- Cl5 Fr1 Pd2 [Pnma]: ML-r2SCAN+rVV10 shifted to the HSE06 gap refractive index at 589 nm 2.1